This document contains no calculations or measurements, only machine-learned estimates of what each named method would give. Some random noise has been added.

Result for one Bi atom in place of a host Ge atom immediately neighbouring Nb at an interstitial site in Ge (Fd-3m), ML-predicted HSE06 level, association energy (energy released on pairing, with all species neutral): 0.5 eV.
Evaluating the stepwise interstitial binding energy for a complex of one vacancy and one Bi on adjoining lattice sites in Ge with an interstitial Nb atom attached (remark: all defects neutral) with ML-predicted HSE06 gives 2.9 eV.
For the Sn_Ge substitutional defect as a nearest neighbour of Re substituting for Ge in SiGe, we find the ML-predicted HSE06 neutral-state binding energy to be 0.5 eV.
The value we adopt for the ML-predicted HSE06 neutral binding energy (referenced to the two isolated neutral defects, positive if pairing is favoured) of Cu at a site normally held by Si paired with a single Cu interstitial at nearest-neighbour distance in silicon is about 1.7 eV.
Density functional theory with ML-predicted HSE06 puts the defect-pair binding energy for the 1NN complex of substitutional vanadium on the Ge site with Ga substituting for Si in SiGe, ordered as zinc blende (the real alloy is random) (remark: all defects neutral) at 0.85 eV.
Here the binding energy of the added interstitial for the H interstitial held at a vacancy with four Mg on neighbouring lattice sites in Ge (remark: all defects neutral) is given by ML-predicted HSE06 as 2.7 eV.
